Estimates for ideal, clean interfaces

formula & functional & remark & work of separation W_sep [J/m^2] \\
\hline
P4_2/mnm iridium oxide (100)/P6_3/mmc molybdenum ditelluride (0001) & ML-estimated r2SCAN+rVV10 & this method failed a lab check: work of separation & 0.5 \\
F-43m ScPtSb(100) on P63mc CdSe(10-10) & ML-estimated r2SCAN+rVV10 & - & 1 \\
I4/mmm NbGa3 (112)/Pnma diniobium carbide (100) & ML-estimated r2SCAN+rVV10 & - & 3.7 \\
P6_3/mmc AuSn (10-11)/I4/mmm molybdenum disilicide (110) & ML-estimated r2SCAN+rVV10 & - & 2 \\
Imm2 Cu2SnTe3 (010)/R-3m RbTbSe2 (10-14) & ML-estimated r2SCAN+rVV10 & this method failed a lab check: work of separation & 0.4 \\
Fm-3m TiC(100) on F-43m AlSb(110) & ML-estimated r2SCAN+rVV10 & this method failed a lab check: work of separation & 1.1 \\
magnesium (0001)–scheelite-type calcium molybdate (112) interface & ML-estimated r2SCAN+rVV10 & this method failed a lab check: a work of adhesion's change between two substrates & 0.8 \\
Immm V3B4 (110)/Fm-3m lead telluride (100) & ML-estimated r2SCAN+rVV10 & this method failed a lab check: work of separation & 1.4 \\
P63/mmc Ti2AlN(0001) on Im-3m Ta(110) & ML-estimated r2SCAN+rVV10 & - & 5.2 \\
Pm-3m PdCu3 (100)/C2/c yttrium niobate (010) & ML-estimated r2SCAN+rVV10 & this method failed a lab check: work of separation & 1 \\
Fd-3m bismuth iridate (110)/P6_3/mmc chromium aluminum carbide (0001) & ML-estimated r2SCAN+rVV10 & - & 4.2 \\
I4/mmm TaNi2 (001)/Fm-3m platinum (110) & ML-estimated r2SCAN+rVV10 & - & 5 \\
Pnnm chromium tetraboride (001)/R-3m calcium cyanamide (01-12) & ML-estimated r2SCAN+rVV10 & this method failed a lab check: work of separation & 1.2 \\
R-3c titanium(III) oxide (0001)/I-42m Cu2CdGeTe4 (110) & ML-estimated r2SCAN+rVV10 & this method failed a lab check: work of separation & 1.2 \\
Fm-3m zirconium carbide (100)/Fm-3m platinum (111) & ML-estimated r2SCAN+rVV10 & - & 3.6 \\
Fm-3m Ag(100) on Pm-3m LaMg(100) & ML-estimated r2SCAN+rVV10 & - & 2 \\
P43212 Y2Ge2O7(001) on P4/nmm SrHBr(001) & ML-estimated r2SCAN+rVV10 & - & 0.4 \\
Fm-3m thorium mononitride (100)/Pnma Ru2Si (010) & ML-estimated r2SCAN+rVV10 & - & 2.9 \\
R-3m bismuth (0001)/P6/mmm zirconium diboride (10-11) & ML-estimated r2SCAN+rVV10 & - & 1 \\
Fm-3m PtIn2 (111)/P6_3/mmc Al5C3N (0001) & ML-estimated r2SCAN+rVV10 & this method failed a lab check: work of separation & 0.7 \\
rhenium (0001)–YB-terminated aluminium diboride-type yttrium diboride (11−21) interface & ML-estimated r2SCAN+rVV10 & this method has passed no lab check, and failed one on pairs that react & 4.3 \\
Fd-3m MgCu2(110) on Pmn21 AgCd2GaS4(100) & ML-estimated r2SCAN+rVV10 & this method failed a lab check: work of separation & 1.6 \\
I4/mcm dicobalt boride (110)/F-43m beryllium sulfide (100) & ML-estimated r2SCAN+rVV10 & this method failed a lab check: work of separation & 2.5 \\
Fm-3m Al(111) on P21/m Pt6Si5(001) & ML-estimated r2SCAN+rVV10 & - & 3 \\